Rough figures, taken from calculations and perturbed at random

With approximate HSE06, we obtain for Y on the Zr site beside substitutional Ta on the Zr sublattice in monoclinic ZrO2 a binding energy (attraction positive) for Ta_Zr(+1) + Y_Zr(-1) → Ta_Zr–Y_Zr(0) of 0.42 eV.

Calculations on Mg substituting for Hf beside La replacing a Zr atom in HfZrO4 in Pc (an ordered alloy) with approximate HSE06 (remark: the host may rearrange around La_Zr–Mg_Hf(+2); the host may rearrange around La_Zr(+2); the host may rearrange around Mg_Hf(+1); a lower state of Mg_Hf(+1) may be missing) yield a binding energy evaluated at the host's own trapped hole's level of 1.18 eV.

With approximate HSE06, we obtain for a Cl atom occupying a C site paired with a V_C vacancy in 4H-SiC an energy gain upon Cl_C(+2) + v_C(0) → Cl_C–v_C(+2) of 2.08 eV.

Calculations on an In atom occupying a Hf site next to a Lu_Hf substitution in monoclinic HfO2 with approximate HSE06 (remark: the host may rearrange around In_Hf–Lu_Hf(0)) yield a neutral-state association energy of 1.16 eV.

With approximate HSE06, we obtain for N on O's site next to Y on Ti's site in anatase TiO2 in I41/amd a binding energy associated with N_O(-1) + Y_Ti(-1) → N_O–Y_Ti(-2) of -0.55 eV.

Calculations on Sc on the Mg site beside N on the O site in periclase (MgO) with approximate HSE06 yield a pair binding energy at total charge +2 of -0.91 eV.

With approximate HSE06, we obtain for Mg on the Si sublattice directly beside the O monovacancy in α-quartz SiO2 a reaction energy gain for Mg_Si(-1) + v_O(0) → Mg_Si–v_O(-1) of 2.64 eV.

Calculations on Ga on As's site next to Sn on Ga's site in zinc-blende GaAs in F-43m with approximate HSE06 (remark: Ga_As–Sn_Ga(-1) can rearrange into a lower defect) yield a complex binding energy, Ga_As(-2) + Sn_Ga(+1) → Ga_As–Sn_Ga(-1) of 0.68 eV.

With approximate HSE06, we obtain for O at a site normally held by N paired with B substituting for N at nearest-neighbour distance in h-BN in P63/mmc a binding energy for E_F pinned at the conduction band's bottom of 1.58 eV.

With approximate HSE06, we obtain for the Be_Al-C_N complex in wurtzite AlN (remark: Be_Al–C_N(+4) may not be converged; C_N(+4) may not be converged) a binding energy of the complex formed via Be_Al(0) + C_N(+4) → Be_Al–C_N(+4) of 3.87 eV.

Calculations on an extra Cl atom between lattice sites in the first coordination shell of Sn substituting for Si in Si-I with approximate HSE06 yield a complex binding energy, Sn_Si(0) + Cl_i(0) → Sn_Si–Cl_i(0) of -0.26 eV.

With approximate HSE06, we obtain for the nearest-neighbour pair of Na on the Zn sublattice and the Zn vacancy in wurtzite ZnO (remark: a level of Na_Zn may be missing) a pair binding energy for a Fermi level at mid-gap of -0.69 eV.

With approximate HSE06, we obtain for the nearest-neighbour configuration of the H interstitial and Al on the Si sublattice in sinoite (Si2N2O) a complex binding energy for total charge 0 of 1.13 eV.

Calculations on Ga on the In site next to a F_i interstitial in bixbyite In2O3 with approximate HSE06 (remark: Ga_In–F_i can rearrange into a lower defect; F_i can rearrange into a lower defect) yield an association energy for Ga_In(0) + F_i(0) → Ga_In–F_i(0) of 0.96 eV.

With approximate HSE06, we obtain for a complex of substitutional P on the Si sublattice and Ti in place of one Hf atom in HfSiO4 in I41/amd a binding energy (Fermi level at mid-gap) of 0.3 eV.

Calculations on a complex of substitutional Hf on the Al site and the N_O substitutional defect at nearest-neighbour separation in α-Al2O3 with approximate HSE06 yield a binding energy of the -1 complex of -0.1 eV.

Calculations on a nearest-neighbor pair of a H atom at an interstitial site and Sb substituting for Sn in rutile SnO2 with approximate HSE06 yield a binding energy in the neutral charge state of -0.25 eV.

With approximate HSE06, we obtain for the first-neighbour pair formed by a single H interstitial and the H_i defect in tetragonal SrTiO3 (remark: sensitive to the host's soft mode; the perfect host can distort, which the reference lacks) a binding energy evaluated at the conduction band's bottom of -0.08 eV.

Calculations on a Li_Zn substitution paired with a V_Ga vacancy in crystalline InGaZnO4, with Ga and Zn ordered in rows with approximate HSE06 (remark: Li_Zn–v_Ga(-3) can rearrange into a lower defect; Li_Zn–v_Ga can rearrange into a lower defect; v_Ga(-2) can rearrange into a lower defect; v_Ga can rearrange into a lower defect) yield an energy lowering upon pairing, Li_Zn(-1) + v_Ga(-2) → Li_Zn–v_Ga(-3) of 0.22 eV.

With approximate HSE06, we obtain for N on the O site paired with Na in place of one Sn atom in α-SnO in P4/nmm an association energy for N_O(-1) + Na_Sn(-1) → N_O–Na_Sn(-2) of -0.59 eV.

With approximate HSE06, we obtain for substitutional Be on the B site in the first coordination shell of a single Be atom replacing B in zinc-blende BAs a binding energy (positive if they attract) (between neutral defects) of 0.37 eV.

With approximate HSE06, we obtain for substitutional Si on the Al site in the first coordination shell of the Al monovacancy in zinc-blende AlAs (remark: Si_Al–v_Al can rearrange into a lower defect; v_Al can rearrange into a lower defect) a pair binding energy (Si_Al(+1) + v_Al(0) → Si_Al–v_Al(+1)) of -0.05 eV.

With approximate HSE06, we obtain for Sb substituting for Si in the first coordination shell of interstitial F in zinc-blende SiGe in F-43m (an ordered alloy) (remark: F_i can rearrange into a lower defect) a binding energy (positive if they attract) (between neutral defects) of 1.57 eV.

With approximate HSE06, we obtain for the In_Ga-Zn_Ga complex in monoclinic Ga2O3 a binding energy of the complex formed via In_Ga(0) + Zn_Ga(-1) → In_Ga–Zn_Ga(-1) of -0.38 eV.